Surrogate-model predictions

## zinc-blende GaAs, nearest-neighbor pair of an extra, interstitial Cr atom and a Cu_Ga substitution
ML-HSE06 results
remark: shallow levels aren't counted
transition level above valence band (0/-1): 0.81 eV

## θ-Al2O3, Mn_Al-Fe_i pair
ML-estimated HSE06 results
defect-pair binding energy for Mn_Al(0) + Fe_i(+2) → Mn_Al–Fe_i(+2): 0.62 eV

## 3C-SiC, substitutional Cl on the Si site adjacent to Be on the Si sublattice
surrogate HSE06 results
remark: shallow levels aren't counted
transition level for +2/+1 relative to the VBM: 0.06 eV

## rock-salt MgO, V_Mg-F_i pair
ML-HSE06 results
remark: shallow levels aren't counted
position of the -2/-3 level above the VBM: 2.82 eV

## diamond cubic Si (space group Fd-3m), interstitial Si next to interstitial vanadium (V, which isn't a vacancy)
ML-predicted HSE06 results
binding energy of the complex for neutral pair from neutral constituents (energy cost of separating the pair): 2.46 eV

## monoclinic ZrO2, Mg_Zr substitutional defect next to S on the O sublattice
ML-HSE06 results
Fermi-level-dependent binding energy at mid-gap: 0.76 eV

## wurtzite GaN, nearest-neighbour pair of a single Na atom replacing Ga and Zr substituting for Ga
estimated HSE06 results
Fermi-level-dependent binding energy at the conduction band's bottom: 1.08 eV

## zinc-blende CdTe, interstitial Li beside a Cu_i interstitial
surrogate HSE06 results
remark: shallow levels aren't counted
thermodynamic charge transition level (+2/0) from the valence band: 1.45 eV